## Sb6Mo5Zn (Immm)
ML-r²SCAN results
N(EF) with SOC: 0.483 per eV per atom

## AlNiY (Pbcm)
ML-r²SCAN results
N(EF) with SOC: 0.549 per eV per atom

## Ti2NbTe4 (C2/m)
ML-r²SCAN+rVV10 results
N(EF) with SOC: 0.424 per eV per atom

## RuY3Br3 (P2_1/m)
ML-r²SCAN+rVV10 results
N(EF) with SOC: 0.207 per eV per atom

## PdNi3Co3Fe (Amm2)
ML-r²SCAN results
N(EF) with SOC: 0.70 per eV per atom

## Bi4CrTiZr12 (Cm)
ML-r²SCAN results
N(EF) with SOC: 0.73 per eV per atom

## Al2NiEr6 (Amm2)
ML-r²SCAN+rVV10 results
N(EF) with SOC: 0.80 per eV per atom

## NpK12O7 (R-3)
ML-r²SCAN+rVV10 results
N(EF) with SOC: 0.163 per eV per atom

## Ti5Pt6Sc (Immm)
ML-r²SCAN results
N(EF) with SOC: 0.636 per eV per atom

## SrVIn2Cu2PAu9 (Cmmm)
ML-r²SCAN results
N(EF) with SOC: 0.343 per eV per atom

## La3Li4Al7 (C2/m)
ML-r²SCAN results
N(EF) with SOC: 0.344 per eV per atom

## SnCu4P12 (Im-3)
ML-r²SCAN results
N(EF) with SOC: 0.231 per eV per atom

## Sr8Si3Sn9P4Pt16 (C2)
ML-r²SCAN results
N(EF) with SOC: 0.308 per eV per atom

## Co2In14Al5Sb5 (P3m1)
ML-r²SCAN results
N(EF) with SOC: 0.290 per eV per atom

## AuNiPt6 (P4/mmm)
ML-r²SCAN results
N(EF) with SOC: 1.06 per eV per atom

## SnZr3Ni4 (Im-3m)
ML-r²SCAN results
N(EF) with SOC: 0.78 per eV per atom